hexagonal La-Au-Sn compound LaAu2Sn3 in No. 191 by ML-r²SCAN => electrical resistivity at 300 K 44.1 μΩ cm
amorphous La0.7Y0.3O1.29N0.14 on GaN by ML-r2SCAN with hybrid band edges (remark: a learned potential made the glass; this method failed a lab check) => CBO (La0.7Y0.3O1.29N0.14 relative to GaN) 1.20 eV
Sr7Hf15Cu2Ge9N30 in C2/m by ML-r²SCAN => predicted energy gap 0.10 eV
amorphous Hf72Nb18Si10 oxide by ML-r²SCAN (remark: a learned potential made the glass) => static dielectric constant 17.7
hexagonal ScReN2 (scandium rhenium nitride) in No. 194, (10-14) surface by ML-r²SCAN => work function φ 3.71 eV
monoclinic Cr4SeS5 in No. 5, (S_Se + Se_S) defect complex, charge: 0 by ML-r2SCAN+rVV10 => total energy change on exchanging the positions of two nearby atoms 0.01 eV
orthorhombic Mg5VN5 (magnesium vanadium nitride) in No. 57, (111) surface by ML-r²SCAN => valence band maximum below the vacuum level 3.49 eV
orthorhombic KMnO2(SO4)·H2O in No. 19 by ML-r²SCAN => average electron effective mass 3.9 m_e
trigonal TlAlSe (thallium aluminum selenide) in No. 157 by ML-r2SCAN+rVV10 => formation enthalpy -0.49 eV/atom
bilayer NbSeS by ML-r2SCAN+rVV10 (remark: this method failed a lab check) => work of separation 0.370 J m⁻²
orthorhombic BaGa2O4 (barium gallate) in No. 36, (010) surface by ML-r²SCAN => surface formation energy 1.06 J m⁻²
tetragonal Ag2AlBS4 in No. 82 by ML-r2SCAN+rVV10 => direction-averaged phonon thermal conductivity of the isotopically pure crystal at room temperature from the Boltzmann transport equation with r2SCAN 1.14 W/m·K